# Estimates from a network trained on simulations for possibly hypothetical materials (not simulated directly)

compound, symmetry, functional, remark, result
iridium lanthanum arsenide Ir8LaAs2, #12, ML-r²SCAN, -, bulk elastic modulus 235 GPa
junction between In0.6875Al0.3125As0.8125P0.1875 and AlAsSb (Sb content 75%) (substrate: InP(110)), -, ML-HSE06 + SOC, this method failed a lab check, VBO (In0.6875Al0.3125As0.8125P0.1875 relative to AlAs0.25Sb0.75) -0.5 eV